ML-r²SCAN+rVV10 predicts that tetragonal Ga2AsP(100) [zincblende (110)] grown on tetragonal Si3Ge(112) [diamond structure (110)] has a dipole potential step across the interface of -0.23 eV.